| crystal | space group | functional | optical anisotropy Δn |
|---|---|---|---|
| AlO2Li | No. 160 | ML-r²SCAN+U+rVV10 and HSE06 | 0.034 |
| cadmium palladium fluoride (CdPdF6) | No. 25 | ML-DFT-HSE06 | 0.061 |
| Y3TaO7 | P63/mmc | ML-DFT-r2SCAN | 0.034 |
| CaB2S4 | No. 164 | ML-r²SCAN+rVV10 and PBEsol+U | 0.421 |
| hafnium titanium selenide (HfTiSe4) | No. 13 | ML-DFT-r2SCAN | 1.129 |
| silver aluminum oxide (AgAlO2) | No. 166 | ML-DFT-r2SCAN | 0.121 |
| MgB2Te4 | No. 82 | ML-r²SCAN and r²SCAN+rVV10 | 0.044 |
| gadolinium gallium oxide (Gd3GaO6) | No. 36 | ML-DFT-HSE06 | 0.032 |
| CaNiFeMoO6 | Pc | ML-DFT-HSE06 | 0.107 |
| Ca3Te2O | No. 164 | ML-r²SCAN and r²SCAN+rVV10 | 0.056 |
| holmium tungsten oxide (Ho3WO7) | No. 20 | ML-r²SCAN+U+rVV10 and HSE06 | 0.053 |
| Ag2BaSiTeS3 | No. 1 | ML-DFT-HSE06 | 0.195 |
| strontium magnesium oxide (Sr3MgO4) | No. 65 | ML-DFT-HSE06 | 0.005 |
| AlAgGeTe4 | No. 82 | ML-DFT-HSE06 | 0.025 |
| Ca5Al2Si3O14 | C2/c | ML-DFT-r2SCAN | 0.015 |
| magnesium zinc arsenide (MgZn2As2) | No. 164 | ML-HSEsol, of the electrons alone, at long wavelengths | 0.073 |
| barium titanium oxide (Ba3Ti2O7) | No. 36 | ML-DFT-HSE06 | 0.058 |
| rubidium gadolinium molybdenum oxide (RbGdMo2O8) | No. 2 | ML-DFT-HSE06 | 0.055 |
| CaBi6O4(NO4)4 | P-1 | ML-DFT-HSE06 | 0.101 |
| Rh3Mo2Fe4Al2O18 | No. 4 | ML-r²SCAN+U and HSE06 | 0.167 |
| La3ScO6 | R-3 | ML-DFT-HSE06 | 0.025 |
| gallium fluoride (GaF3) | No. 167 | ML-DFT-r2SCAN | 0.010 |
| VSrTeO6 | No. 163 | ML-r²SCAN and HSE06 | 0.300 |
| rhodium indium titanium oxide (RhInTiO5) | No. 62 | ML-r²SCAN, of the electrons alone, at long wavelengths | 0.152 |
| titanium tin oxide (Ti3SnO8) | No. 2 | ML-r²SCAN, of the electrons alone, at long wavelengths | 0.178 |
| strontium lutetium telluride (SrLu2Te4) | No. 62 | ML-DFT-HSE06 | 0.088 |
| Ba6YTmSn4O17 | P1 | ML-DFT-HSE06 | 0.016 |
| Mg12Ba4SiGe3N16 | No. 12 | ML-DFT-r2SCAN | 0.044 |
| MgAg2GeTe4 | No. 121 | ML-r²SCAN, of the electrons alone, at long wavelengths | 0.160 |
| CaAsTe3 | No. 14 | ML-DFT-HSE06 | 0.250 |
| ruthenium titanium oxide (RuTiO4) | No. 18 | ML-DFT-HSE06 | 0.462 |
| calcium lanthanum telluride (CaLa2Te4) | No. 122 | ML-HSE06, of the electrons alone, at long wavelengths | 0.021 |